Within ML-r2SCAN, the (11-1) surface of CaY2Te4 [C2/m] (from the bulk band edges) is found to have an ionization energy of 5.34 eV.
Within ML-r2SCAN+U, the (110) surface of CoMnSi2O6 [C2/c] (from the bulk band edges) is found to have an ionization energy of 6.53 eV.
A (110)-oriented surface of Ca$_{2}$CrN$_{3}$ [#2] (from the bulk band edges) was studied in ML-HSE06, where its ionization energy equals 2.41 eV.
A (110)-oriented surface of Ga$_{2}$Se$_{5}$ [#87] (from the bulk band edges) was studied in ML-HSE06, where its ionization energy equals 5.96 eV.
The (010) surface of InOF [Fddd] (from the bulk band edges) was studied in ML-r2SCAN, where its ionization energy equals 8.16 eV.
Within ML-HSE06, the (110) surface of Cs3AlSb2 [Ibam] (from the bulk band edges) is found to have an ionization energy of 1.96 eV.
A (100)-oriented surface of GeTa$_{2}$O$_{6}$ [#62] (from the bulk band edges) was studied in ML-r2SCAN, where its ionization energy equals 6.29 eV.
Within ML-r2SCAN, a (10$\bar{1}$3)-oriented surface of Zn$_{2}$GeON$_{2}$ [#186] (from the bulk band edges) is found to have an ionization energy of 6.08 eV.
Within ML-r2SCAN, a (110)-oriented surface of Ba$_{4}$Li$_{2}$O$_{7}$ [#14] (from the bulk band edges) is found to have an ionization energy of 3.31 eV.
A (211)-oriented surface of Ga$_{4}$GeSb$_{2}$Se [#121] (from the bulk band edges) was studied in ML-HSE06, where its ionization energy equals 4.89 eV.
Within ML-HSE06, the (111) surface of LaGaO3 [Ibca] (from the bulk band edges) is found to have an ionization energy of 6.91 eV.
Within ML-r2SCAN, a (211)-oriented surface of Ca$_{2}$BiAlO$_{6}$ [#87] (from the bulk band edges) is found to have an ionization energy of 6.14 eV.
Within ML-r2SCAN, a (100)-oriented surface of manganese telluride [#216] (from the bulk band edges) is found to have an ionization energy of 6.85 eV.
Within ML-HSE06, a (101)-oriented surface of cyanuric chloride [#15] (from the bulk band edges) is found to have an ionization energy of 7.91 eV.
A (111)-oriented surface of InGa$_{7}$P$_{8}$ [#216] (from the bulk band edges) was studied in ML-r2SCAN, where its ionization energy equals 5.15 eV.
A (112)-oriented surface of Ba$_{3}$RbS$_{4}$Cl [#140] (from the bulk band edges) was studied in ML-HSE06, where its ionization energy equals 3.84 eV.